Neural-network predictions for known or invented materials (not simulated directly):

Task: estimate the ML-hybrid DFT (HSE06) result for the (100) surface of SnSi3 (P-4m2) (from the bulk band edges).
Answer: IP 5.08 eV

Q: What does ML-DFT (r2SCAN) give for a SiB4O8(120) slab (Pmn2_1, orthorhombic) (from the bulk band edges)?
A: The IP is 8.73 eV.

Q: What does ML-r2SCAN+rVV10 with HSE06 band edges give for the Co_W defect in TcWSe4 (P-6m2, hexagonal) (in the growth regime where the defect forms most readily) (remark: further charges may be stable)?
A: The defect formation energy at mid-gap is 1.96 eV.

Task: estimate the ML-DFT (r2SCAN) result for glassy In0.4Si0.29Sn0.18Ge0.13O1.8 (remark: a learned potential made the glass).
Answer: ε(0) 10.7

Q: What does ML-DFT (r2SCAN) give for a ZnLa2BaSe5(312) slab (I4/mcm, tetragonal) (from the bulk band edges)?
A: The IP is 5.16 eV.

Task: estimate the ML-hybrid DFT (HSE06) result for K6OS2 (P-62m, hexagonal).
Answer: predicted energy gap 2.93 eV

Task: estimate the ML-DFT (r2SCAN) result for CoTa4Si (P4/nbm, tetragonal).
Answer: ΔEf -0.40 eV atom⁻¹

Task: estimate the ML-DFT (r2SCAN) result for an amorphous SiO2/HfO2 gate stack with 75% U–25% Te oxide dipole layer (remark: a learned potential made the glass; this method failed a lab check; the HfO2 is largely crystalline).
Answer: threshold voltage shift ΔVth -0.391 V

Task: estimate the ML-HSE06 + SOC result for the In0.125Al0.75Ga0.125As/Hg0.1875Cd0.8125S0.8125Te0.1875 heterojunction, strained to InP (001) (remark: this method failed a lab check).
Answer: valence band step from Hg0.1875Cd0.8125S0.8125Te0.1875 to In0.125Al0.75Ga0.125As 0.46 eV

Q: What does ML-r2SCAN+rVV10 give for the (01-13) surface of LiSiAg2SbS6 (P-3m1)?
A: The surface formation energy is 0.39 J/m².

Task: estimate the ML-r2SCAN+U result for a pair of Co_Sr and Sr_Co antisite defects in Co3Sr2O8 (P-1, triclinic) (charge: 0).
Answer: defect formation energy E_form of a closely spaced antisite pair 4.35 eV

Task: estimate the ML-r2SCAN with HSE06 band edges result for Zr2Ga on top of Ge(110) (remark: this method failed a lab check).
Answer: Schottky barrier Φn 0.51 eV

Task: estimate the ML-DFT (r2SCAN) result for Al2In4O9 (P-42_1c, tetragonal).
Answer: compression modulus 177 GPa

Q: What does ML-r2SCAN+rVV10 with HSE06 band edges give for HgCdTe2(100) (P-4m2) [zincblende (110)] on a CdS(10-10) (P6_3mc) substrate?
A: The valence band step from CdS to HgCdTe2 is 1.20 eV.

Task: estimate the ML model of the study of adsorption in HSE06+D4 (starting from r2SCAN's structures) result for a GaNbSc2(110) slab (Fm-3m, cubic).
Answer: HSE06+D4 adsorption energy of oxygen -3.52 eV

Q: What does ML-DFT (r2SCAN) give for Cr4Ru5Pd (P4/mmm)?
A: The compression modulus is 216 GPa.

Q: What does ML-r2SCAN+rVV10 give for the (11-1) surface of SnSi2O6 (C2/c)?
A: The IP is 8.13 eV.

Task: estimate the ML-DFT (r2SCAN) result for Hg6IrF12 (R-3) (remark: without LO-TO splitting).
Answer: maximum zone-center phonon frequency (no LO-TO splitting) 527 cm-1

Task: estimate the ML-r2SCAN+U result for Sr2MoPbW2F18 (P21/c).
Answer: hole effective mass 19.8 m₀

Task: estimate the ML-r2SCAN and r2SCAN+rVV10 result for Al4C2SeS (I-4, tetragonal).
Answer: static dielectric constant 10.0

Task: estimate the ML-DFT (r2SCAN) result for the (100) surface of CaSr3O4 (Pm-3n) (from the bulk band edges).
Answer: IP 3.70 eV

Q: What does ML-DFT (r2SCAN) give for Rh4FeSi2 (R-3m, rhombohedral)?
A: The ΔEf is -0.70 eV atom⁻¹.

Q: What does ML-r2SCAN, quasi-harmonic to first order give for TiBe3MgB3P3O18 (P-6c2, hexagonal)?
A: The αV/3 at room temperature (r2SCAN) is 1.1 ppm/°C.

Task: estimate the ML-hybrid DFT (HSE06) result for Rh3NaFr2F12 (R-3m, rhombohedral).
Answer: predicted energy gap 3.27 eV